Neural-network predictions for possibly hypothetical materials.

a-Si–La–Ti–O (22.6 at.% Si, 8.7 at.% La, 3.5 at.% Ti and 65.2 at.% O) by ML-r2SCAN (remark: a learned potential made the glass) → estimated gap with tail states 3.59 eV
a-GeAsSeS (atomic ratio Ge:As:Se:S = 20:22:32:26) by ML-HSE06 (remark: a learned potential made the glass) → estimated gap without tail states 2.43 eV
amorphous Sb62Al20Y18 oxide by ML-r2SCAN (remark: a learned potential made the glass) → estimated gap with tail states 2.89 eV
a-GaGeTeS (atomic ratio Ga:Ge:Te:S = 9:9:34:48) by ML-r2SCAN+D3 (remark: a learned potential made the glass) → estimated gap without tail states 1.20 eV
a-RhSiSeS (atomic ratio Rh:Si:Se:S = 33:28:18:21) by ML-r2SCAN+D3 (remark: a learned potential made the glass) → estimated gap without tail states 2.05 eV
a-AsSbSeS (atomic ratio As:Sb:Se:S = 21:4:41:34) by ML-r2SCAN+D3 (remark: a learned potential made the glass) → estimated gap without tail states 1.70 eV
a-GeSiSeS (atomic ratio Ge:Si:Se:S = 22:32:34:12) by ML-HSE06 (remark: a learned potential made the glass) → estimated gap without tail states 2.08 eV
a-Si–Mg–O (31 at.% Si, 3.4 at.% Mg and 65.5 at.% O) by ML-r2SCAN (remark: a learned potential made the glass) → estimated gap with tail states 4.81 eV